Surrogate-model predictions

{"formula": "Cmcm CrB(111) on Pm-3m CoAl(110)", "xc": "estimated r2SCAN+rVV10", "ideal work of separation (W_sep) [J/m²]": 4}